Estimates for ideal, clean interfaces

With ML-estimated r²SCAN+rVV10, we obtain for Y(0001) on a β-silicon nitride-type Si3N4(10−10) substrate (remark: this method failed its lab check) a work of interfacial separation per unit area of 3.01 J/m².